Within ML-r2SCAN meta-GGA, MgNb₂O₁₁P₂ [C2/c] is found to have a mean longitudinal optical phonon energy of 87.5 meV.
As₂PtSi₃ [P1] was studied in ML-r2SCAN meta-GGA, where its mean longitudinal optical phonon energy equals 33.4 meV.